Learned estimates of DFT results for known or invented materials (not calculations)

Q: What does ML-r2SCAN meta-GGA give for the Sc-Ir-Hf compound Sc5IrHf2 (Pbam, No. 55)?
A: The permittivity at 633 nm (ε1) is -3.

Task: estimate the ML-r2SCAN meta-GGA result for the Ti-Co-Rh compound TiCo5Rh4 (P4/m, No. 83).
Answer: size of the spin polarisation at Fermi level 54 %

Task: estimate the ML-r2SCAN meta-GGA result for lutetium tungsten nitride (LuWN3) (R3c, No. 161).
Answer: highest phonon frequency 955 cm-1

Task: estimate the ML-r2SCAN meta-GGA result for Si2OV2 (Cmc21).
Answer: elastic constant (C66) 90 GPa

Task: estimate the ML-r2SCAN meta-GGA result for Ti2CrCo2Te8Au (R-3m).
Answer: absorption of a small sphere in water (400 to 700 nm) 13 μm²/μm³

Task: estimate the ML-r2SCAN meta-GGA result for the Hf-Sc-In-Ni compound Hf4Sc17In15Ni6 (Cmcm, No. 63).
Answer: log moment slope with log volume 1.3

Q: What does ML-r2SCAN meta-GGA give for praseodymium erbium copper silicide (Pr4ErCu3Si3) (P-43m, No. 215) (remark: 4f moments left out)?
A: The size of the spin polarisation at Fermi level is 14 %.

Q: What does ML-r2SCAN meta-GGA give for manganese vanadium silicide (MnV6Si2) (P-62m, No. 189)?
A: The Debye temperature is 558 K.